ML-RPBE gives a (102)-oriented BiNiOSr surface in P4/nmm, #129 a DFT (RPBE) adsorption energy for H* of -0.06 eV.

an ML model of the study of adsorption in HSE06+D4 (starting from r²SCAN's structures) predicts that a (100)-oriented Cs5K10P9Si3 surface in Pnma, #62 has an energy of adsorption of sulfur from D4-corrected HSE06 of -1.71 eV.

ML-r²SCAN gives a (0001)-oriented Al3IrPa2 surface in P6_3/mmc, #194 an energy of oxygen adsorption with the regularized-restored SCAN (r²SCAN) functional of -2.65 eV.

an ML model of the study of adsorption in HSE06+D4 (starting from r²SCAN's structures) predicts that a (100)-oriented Pd2Tl5 surface in P2/m, #10 has an adsorption energy E_ads of COOH calculated using HSE06 with the D4 dispersion correction of -0.36 eV.

ML-RPBE gives a (0001)-oriented Ni3Te2Tl2 surface in R-3m, #166 a DFT (RPBE) adsorption energy for N* of 1.92 eV.

ML-RPBE predicts that a (110)-oriented As2LiPd surface in Fm-3m, #225 has a DFT-RPBE CH3 adsorption energy of 0.96 eV.

ML-RPBE gives a (100)-oriented NbV2Zn surface in Fm-3m, #225 a DFT (RPBE) adsorption energy for N* of -2.52 eV.

ML-RPBE gives a (001)-oriented EuNi5Pd surface in I4/m, #87 a DFT (RPBE) adsorption energy for N* of -0.41 eV.

an ML model of the study of adsorption in HSE06 (starting from r²SCAN's structures) predicts that the (10-12) surface of Lu3P2Se in P-3m1 has a H adsorption energy (HSE06) of 0.20 eV.

ML-RPBE gives a (11-21)-oriented C2InNb4Zn surface in P-6m2, #187 a DFT-RPBE OH adsorption energy of -1.70 eV.

ML-r²SCAN predicts that a (101)-oriented Ir4P5 surface in I4/mmm, #139 has an energy of carbon adsorption with the regularized-restored SCAN (r²SCAN) functional of 2.84 eV.

ML-RPBE gives a (201)-oriented AsRh2Te3 surface in P2_1, #4 a DFT-RPBE CH3 adsorption energy of 0.88 eV.

ML-RPBE predicts that a (010)-oriented Bi2Ir3Ta3 surface in P2_1/c, #14 has a DFT (RPBE) adsorption energy for H* of -0.08 eV.

ML-r²SCAN predicts that the (0001) surface of Sc3O2(O2)3 in R-3m has an energy of chlorine adsorption with the regularized-restored SCAN (r²SCAN) functional of 0.21 eV.

ML-RPBE gives the (111) surface of NiPd2Au13 in I4/mmm a DFT-RPBE HCOO adsorption energy of -0.35 eV.

ML-r²SCAN predicts that a (100)-oriented In5Mg2Pd surface in Cmcm, #63 has an energy of fluorine adsorption with the regularized-restored SCAN (r²SCAN) functional of -1.58 eV.

ML-RPBE predicts that a (001)-oriented BMgPdPt2 surface in P4/mmm, #123 has a DFT-RPBE CO adsorption energy of -0.99 eV.

ML-RPBE predicts that the (30-31) surface of TiNb2O6 in P-6m2 has a DFT (RPBE) adsorption energy for O* of -1.07 eV.

ML-r²SCAN predicts that a (11-1)-oriented O7P3 surface in C2, #5 has a CO adsorption energy (r2SCAN) of -0.70 eV.

ML-RPBE gives a (010)-oriented Si4SrY3 surface in Pmmn, #59 a DFT (RPBE) adsorption energy for N* of -0.60 eV.

an ML model of the study of adsorption in HSE06+D4 (starting from r²SCAN's structures) gives the (110) surface of Ag2O in Pbcn an energy of adsorption of hydrogen from D4-corrected HSE06 of -0.86 eV.

ML-r²SCAN predicts that a (010)-oriented InNbNi4 surface in Cmcm, #63 has a HCOO adsorption energy (r2SCAN) of -1.27 eV.

an ML model of the study of adsorption in HSE06+D4 (starting from r²SCAN's structures) predicts that a (201)-oriented AsGe2Pd8 surface in C2/m, #12 has an adsorption energy E_ads of CO calculated using HSE06 with the D4 dispersion correction of -1.63 eV.

ML-r²SCAN predicts that a (0001)-oriented C3Ga2Hf5 surface in R-3m, #166 has an energy of chlorine adsorption with the regularized-restored SCAN (r²SCAN) functional of -3.37 eV.

ML-RPBE gives a (0001)-oriented CaGa4Mg surface in P-6m2, #187 a DFT (RPBE) adsorption energy for N* of 0.11 eV.

an ML model of the study of adsorption in HSE06+D4 (starting from r²SCAN's structures) predicts that a (001)-oriented CoRuSi2Sr surface in I-4m2, #119 has an energy of adsorption of chlorine from D4-corrected HSE06 of -2.60 eV.

ML-RPBE gives a (010)-oriented ordered Sn0.25Ge0.25Si0.5 surface in Cmcm, #63 a DFT (RPBE) adsorption energy for O* of 0.24 eV.

an ML model of the study of adsorption in HSE06+D4 (starting from r²SCAN's structures) predicts that the (101) surface of Sm3AuO6 in P-1 has an energy of adsorption of hydrogen from D4-corrected HSE06 of -1.22 eV.

ML-RPBE gives a (001)-oriented Cu6IrMn6 surface in I4/m, #87 a DFT (RPBE) adsorption energy for H* of -0.26 eV.

ML-RPBE predicts that a (103)-oriented Ag2Si2Y surface in I4/mmm, #139 has a DFT (RPBE) adsorption energy for H* of -0.11 eV.

ML-RPBE gives a (111)-oriented BPd6Sc2 surface in Fm-3m, #225 a DFT (RPBE) adsorption energy for S* of -1.64 eV.

an ML model of the study of adsorption in HSE06+D4 (starting from r²SCAN+rVV10's structures) predicts that a (001)-oriented Al4As3SeV surface in C2/m, #12 has an energy of adsorption of hydrogen from D4-corrected HSE06 of -0.23 eV.